hexagonal HfVCuNi12B in No. 174 by ML-DFT (r2SCAN) => ΔHf -0.21 eV/atom
rhombohedral Y8BSe4S3 in No. 166 by ML-DFT (r2SCAN) => plasma frequency 3.27 eV
monoclinic Ca2GeSe2S2 in No. 15 by ML-r²SCAN+rVV10 => hole effective mass 0.81 m_e
monoclinic BaCo2Mn2O8 (20-1) in No. 12 by ML-DFT (r2SCAN) => hydrogen adsorption energy calculated with the r²SCAN functional -1.35 eV